Surrogate-model predictions

Formula, Theory, Remark, Work of separation W_sep [J/m^2]
tetragonal Zr3Si (100) on cubic ScB12 (100), estimated r2SCAN+rVV10, -, 4.78
orthorhombic Hf3AlN (001) on rock-salt NdS (100), estimated r2SCAN+rVV10, -, 1.59
hexagonal Ru (0001) on rock-salt NaI (110), estimated r2SCAN+rVV10, this method failed a lab check: work of separation, 0.77
cubic LiZn (100) on orthorhombic Zn2SnO4 (001) [spinel (100)], estimated r2SCAN+rVV10, this method failed a lab check: work of separation, 2.01
B2 TiTc (110) on antifluorite K2S (110), estimated r2SCAN+rVV10, this method failed a lab check: work of separation, 1.05
Ni (001)/MoSi2 (101), estimated r2SCAN+rVV10, "this method has passed no lab check, and failed one on pairs that react", 4.39
I41/amd Sn(110) on I41/amd YPO4(100), estimated r2SCAN+rVV10, this method failed a lab check: work of separation, 0.48
orthorhombic Ru5Si3 (110) on cubic ScPt (110), estimated r2SCAN+rVV10, -, 3.63
cubic Cu3Au (100) on cubic LaRh2 (110), estimated r2SCAN+rVV10, -, 3.19
cubic FeCo (110) on orthorhombic CaNb2O4 (010), estimated r2SCAN+rVV10, this method failed a lab check: work of separation, 1.33
P6/mmm AlB2(10-12) on Pnma NdBO3(011), estimated r2SCAN+rVV10, this method failed a lab check: work of separation, 1.24
Pbam Ru5Si3(110) on I-4 BAsO4(100), estimated r2SCAN+rVV10, this method failed a lab check: work of separation, 1.19